* GaAs/In0.25Ga0.75As0.6875P0.3125 on InP(001): ML-HSE06+SOC (remark: this method failed a lab check) E_c(second layer) - E_c(first layer) 0.01 eV